Approximate values from a learned model for known or invented materials (not simulated directly):

Task: estimate the ML-r²SCAN result for a dilute C solute in Ir (Fm-3m).
Answer: dissolution energy from the elemental solute 2.8 eV

Q: What does an ML model of a learned potential give for amorphous yttrium tantalum silicon oxynitride (Y<sub>0.39</sub>Ta<sub>0.31</sub>Si<sub>0.3</sub>O<sub>1.627</sub>N<sub>0.222</sub>)?
A: The density ρ is 5.5 g/cm3.